These notes report only estimates from a machine-learned model of what the named methods would give, not calculations or measurements. Some random noise has been added.

With ML-predicted hybrid DFT (HSE06), the complex binding energy (neutral pair from neutral constituents, positive means attraction) for La on Ge's site next to Pd on Ge's site in diamond-cubic Ge (Fd-3m) is 1.8 eV.
ML-predicted hybrid DFT (HSE06) predicts the binding energy (positive if they attract) (between neutral defects) for Au_{i}–Pt_{i} in diamond cubic silicon (No. 227) to be about 1.31 eV.
Our ML-predicted hybrid DFT (HSE06) estimate of the capture energy (drop in energy on adding one neutral interstitial to the neutral cluster) for the complex formed when an interstitial Ta atom joins a complex of one vacancy and three As on adjoining lattice sites in Ge is 2.08 eV.
Checked the ML-predicted hybrid DFT (HSE06) binding energy for neutral defects (isolated defects minus complex) for Fe on Ge's site next to interstitial Na in diamond-cubic Ge (Fd-3m) and got 1.15 eV.
The ML-predicted hybrid DFT (HSE06) functional places the Eb for neutral defects (energy cost of separating the pair) for Si-site Al next to Si-site Sc in zinc-blende Si0.5Ge0.5 (F-43m, ordered alloy) at 0.54 eV.
According to ML-predicted hybrid DFT (HSE06), the attachment energy (one extra neutral interstitial joining a neutral cluster, positive if bound) for the P4V complex in diamond-cubic Ge (Fd-3m) after capturing interstitial H equals 1.8 eV.
This section concerns the Ag_Ge–Zn_Ge complex in zinc-blende Si₀.₅Ge₀.₅ (chemically ordered alloy), whose binding energy (positive if bound) for neutral defects in ML-predicted hybrid DFT (HSE06) is about 0.5 eV.
Entry for the vacancy-centred SbIn3V cluster in diamond cubic Si (Fd-3m): ML-predicted hybrid DFT (HSE06) total binding energy (neutral cluster relative to all its separate neutral parts, positive if bound) = about 6.4 eV.
With exchange and correlation described by ML-predicted hybrid DFT (HSE06), the E$_b$ for neutral pair from neutral constituents (positive = bound) for Be on Ge's site next to interstitial Pd in zinc-blende SiGe (F-43m, an ordered alloy) is 1.76 eV.
The ML-predicted hybrid DFT (HSE06) value of the complex binding energy (neutral defects, positive if bound) for Ca on Si's site next to Sb on Ge's site in zinc-blende SiGe (F-43m, an ordered alloy) is 2.01 eV.
The short answer is that the ML-predicted hybrid DFT (HSE06) binding energy Eb for neutral pair from neutral constituents (energy cost of separating the pair) for the Li-Mg pair (Li_{Ge}–Mg_{Ge}) in zinc-blende SiGe (F-43m, #216, alloy with ordered site occupancy) is 2.44 eV.
Entry for a dopant-vacancy complex of composition NSe2V in diamond cubic Si (Fd-3m): ML-predicted hybrid DFT (HSE06) total binding energy (fully separated minus clustered, neutral charge states throughout) = 7.8 eV.
The ML-predicted hybrid DFT (HSE06) data give the binding energy (positive if they attract) (between neutral defects) for Cu on Ge's site next to Ta on Si's site in zinc-blende SiGe (F-43m, an ordered alloy) as 2.27 eV.
We report the ML-predicted hybrid DFT (HSE06) binding energy (positive if they attract) (between neutral defects) for a defect pair of lanthanum at the silicon position and zinc at the silicon position (La<sub>Si</sub>–Zn<sub>Si</sub>) in zinc-blende Si<sub>0.5</sub>Ge<sub>0.5</sub> (alloy with ordered site occupancy) as about 0.5 eV.
